C7H5BF2O3(011) (space group P21/c, No. 14), from the bulk band edges | ML-r2SCAN+rVV10 | VBM depth below vacuum 6.5 eV
FeTe3P3(001) (space group P21, No. 4), from the bulk band edges | ML-r2SCAN | VBM depth below vacuum 4.8 eV
SrSc2ZnO6(101) (space group Cc, No. 9), from the bulk band edges | ML-r2SCAN | VBM depth below vacuum 5.5 eV
TiF4(101) (space group I41/amd, No. 141), from the bulk band edges | ML-r2SCAN | VBM depth below vacuum 10.8 eV
Sr3ScGaTe6(10-11) (space group R-3c, No. 167), from the bulk band edges | ML-HSE06 | VBM depth below vacuum 5.4 eV
Bi6CrO12 (space group R-3), (21-34) surface, from the bulk band edges | ML-HSE06 | VBM depth below vacuum 5.5 eV
CdO (space group P63/m), (10-11) surface, from the bulk band edges | ML-HSE06 | VBM depth below vacuum 6.2 eV
Ca2CrO5(100) (space group C2/m, No. 12), from the bulk band edges | ML-HSE06 | VBM depth below vacuum 7.1 eV
AgCN(0001) (space group R3m, No. 160), from the bulk band edges | ML-r2SCAN | VBM depth below vacuum 6.5 eV
BaHfSi3O9(11-24) (space group P-6c2, No. 188), from the bulk band edges | ML-HSE06 | VBM depth below vacuum 8.4 eV
GdSbO4(20-1) (space group C2/c, No. 15), from the bulk band edges | ML-HSE06 | VBM depth below vacuum 7.7 eV
PrBi2O4Cl (space group P4/mmm), (114) surface, from the bulk band edges | ML-r2SCAN (remark: 4f levels left out) | VBM depth below vacuum 5.8 eV